ML-r2SCAN with HSE06 band edges gives Ti3Ga on AlP(001) (remark: this method failed a lab check) an n-SBH of 0.47 eV. ML-r2SCAN with HSE06 band edges predicts that Sc3Si5 on H-terminated diamond(001) (remark: this method failed a lab check) has an n-SBH of 4.68 eV. ML-r2SCAN with HSE06 band edges predicts that CoSi on ZnO(0001) (remark: this method failed a lab check) has an n-SBH of -0.65 eV. ML-r2SCAN with HSE06 band edges predicts that a film of PtGe2 on ZnTe (001) (remark: this method failed a lab check) has an n-SBH of 1.27 eV.